# Estimates from a network trained on simulations for real and hypothetical materials

CaY3Se4 [I4/mmm] was studied in ML-r2SCAN, where its bulk resistivity times mean free path along the axis where the product is largest equals 23 ×10⁻¹⁶ Ω m².
Within ML-r2SCAN, Ba4IrGa3 [Pmm2] is found to have a bulk resistivity times mean free path along the axis where the product is largest of 67 ×10⁻¹⁶ Ω m².
Within ML-r2SCAN, TbFe2Si [Pnma] is found to have a bulk resistivity times mean free path along the axis where the product is largest of 44 ×10⁻¹⁶ Ω m².
Within ML-r2SCAN, Nb5NiPt6 [Immm] is found to have a bulk resistivity times mean free path along the axis where the product is largest of 20 ×10⁻¹⁶ Ω m².
MoTc2B [Cmcm] was studied in ML-r2SCAN, where its bulk resistivity times mean free path along the axis where the product is largest equals 18 ×10⁻¹⁶ Ω m².
La2Rh3Ga9 [Ibam] was studied in ML-r2SCAN, where its bulk resistivity times mean free path along the axis where the product is largest equals 35 ×10⁻¹⁶ Ω m².
MnIrAlIn [I-4m2] was studied in ML-r2SCAN, where its bulk resistivity times mean free path along the axis where the product is largest equals 28 ×10⁻¹⁶ Ω m².
Ni3Ga2Ge [C2/m] was studied in ML-r2SCAN, where its bulk resistivity times mean free path along the axis where the product is largest equals 19 ×10⁻¹⁶ Ω m².
Within ML-r2SCAN, Mn3Ni2Al2 [C2/m] is found to have a bulk resistivity times mean free path along the axis where the product is largest of 30 ×10⁻¹⁶ Ω m².
Within ML-r2SCAN, Pt2ZrAl [P-1] is found to have a bulk resistivity times mean free path along the axis where the product is largest of 35 ×10⁻¹⁶ Ω m².
MgCo3P2 [C2/m] was studied in ML-r2SCAN, where its bulk resistivity times mean free path along the axis where the product is largest equals 52 ×10⁻¹⁶ Ω m².
Within ML-r2SCAN, AgZn3Al [C2/m] is found to have a bulk resistivity times mean free path along the axis where the product is largest of 14 ×10⁻¹⁶ Ω m².
Within ML-r2SCAN, Ca2YAs3 [Immm] is found to have a bulk resistivity times mean free path along the axis where the product is largest of 75 ×10⁻¹⁶ Ω m².
Mn13Ge2 [R32] was studied in ML-r2SCAN, where its bulk resistivity times mean free path along the axis where the product is largest equals 34 ×10⁻¹⁶ Ω m².
Pd2Pt6Ga [P42/mnm] was studied in ML-r2SCAN, where its bulk resistivity times mean free path along the axis where the product is largest equals 10 ×10⁻¹⁶ Ω m².
Within ML-r2SCAN, Ga5Sn9Ir6Pd10 [I4/mmm] is found to have a bulk resistivity times mean free path along the axis where the product is largest of 43 ×10⁻¹⁶ Ω m².
Y3Al8Pd2Rh [Immm] was studied in ML-r2SCAN, where its bulk resistivity times mean free path along the axis where the product is largest equals 32 ×10⁻¹⁶ Ω m².
Within ML-r2SCAN, AuRu2Pt [P4/mmm] is found to have a bulk resistivity times mean free path along the axis where the product is largest of 9 ×10⁻¹⁶ Ω m².
Within ML-r2SCAN, Au3Cu [Pm] is found to have a bulk resistivity times mean free path along the axis where the product is largest of 11 ×10⁻¹⁶ Ω m².
Within ML-r2SCAN, Hf2Mg3MnGaRu [P4/mmm] is found to have a bulk resistivity times mean free path along the axis where the product is largest of 42 ×10⁻¹⁶ Ω m².
Within ML-r2SCAN+rVV10, CuCdZnTe3 [C2/m] is found to have a bulk resistivity times mean free path along the axis where the product is largest of 66 ×10⁻¹⁶ Ω m².
Ni2Ir [P-3m1] was studied in ML-r2SCAN, where its bulk resistivity times mean free path along the axis where the product is largest equals 8 ×10⁻¹⁶ Ω m².
Within ML-r2SCAN+rVV10, La4Al2O [P21/m] is found to have a bulk resistivity times mean free path along the axis where the product is largest of 57 ×10⁻¹⁶ Ω m².
ScPtSi3 [I4mm] was studied in ML-r2SCAN, where its bulk resistivity times mean free path along the axis where the product is largest equals 36 ×10⁻¹⁶ Ω m².